BiNbO6Zr (P-31c); ML-r2SCAN; hole effective mass mh* 0.5 m_0